ML-r2SCAN+rVV10 with HSE06 band edges predicts that zinc(0001) on top of sodium tantalate (010) has a Schottky barrier height for electrons of 0.45 eV.
ML-HSE06 on a learned potential's paths predicts that Bi migration by the interstitial mechanism in BiGaO3 (C2) (charge: 2, path: the easiest) has a migration energy ΔE$_m$ of 0.58 eV.